Output of a DFT surrogate for known or invented materials

LaZnAsO (P4/nmm, no. 129), zirconium-on-lanthanum substitution (ZrLa)
functional: ML-HSE06
remark: further charges may be stable
(+/0) defect level above the top of the valence band: 1.21 eV

Sc5P3N (P63/mcm)
functional: ML-r2SCAN
predicted E_gap: 0.00 eV

PdCaO3 (R-3), Pd and Ca on each other's sites, charge: 0
functional: ML-r2SCAN
defect formation energy E_form of a closely spaced antisite pair: 3.03 eV

NiPt₄Cu (P3m1, no. 156), (0001)-oriented surface
functional: ML-r2SCAN
work function: 5.51 eV

cubic BaSe(100)/orthorhombic GeAsSe(001) stack
functional: ML-r²SCAN+rVV10
remark: this method failed a lab check
work of separation: 0.32 J/m2

K₂HgTe (Fm-3m, no. 225)
functional: ML-r²SCAN+rVV10
remark: without LO-TO splitting
ω_max(Γ): 124 cm⁻¹

Ni₂OS (P-4m2, no. 115)
functional: ML-r2SCAN
bulk modulus B: 115 GPa

Ba₂MgGeH₂S₆ (Fdd2, no. 43)
functional: ML-r2SCAN
ion-clamped dielectric constant: 4.16

TiWO₂(PO₄)₂ (Fmmm, no. 69)
functional: ML-r²SCAN+U
G: 61 GPa

junction between InAsP (56.25% P) and AlAsSb (62.5% Sb) on GaAs(001)
functional: ML-HSE06 with spin–orbit coupling
remark: this method failed a lab check
conduction band offset of the second layer with respect to the first layer: 0.40 eV

glassy Si₀.₅₉Al₀.₂₄La₀.₁₇O₀.₄₄N₀.₉
functional: ML-r²SCAN+rVV10
remark: a learned potential made the glass
formation energy: -1.88 eV atom⁻¹

Mn₃Bi₃SbMoS₈ (Pm, no. 6)
functional: ML-r2SCAN
G: 21.7 GPa